formula & symmetry & functional & direct absorption at 589 nm [per μm] \\
\hline
Sr$_{3}$Ge$_{2}$ & P4$_{3}$2$_{1}$2 & ML-r²SCAN shifted to the HSE06 gap & 56.7 \\
TlSbSe$_{2}$ & C2/c & ML-r²SCAN+rVV10 shifted to the HSE06 gap & 18.4 \\